Machine-learning estimates for known or invented materials.

When a (101) slab of SrCu2As2 (space group I4/mmm) is calculated with ML-DFT (r2SCAN), the mean in-plane tensile surface stress is 0.8 N/m.